Surrogate-model predictions

Calculations on Cd_Hf-S_O in baddeleyite-type HfO2 with ML-predicted HSE yield a pairing energy for (Cd_Hf-S_O)[0] from Cd_Hf[2−] + S_O[2+] (energy released on pairing) of 1.94 eV.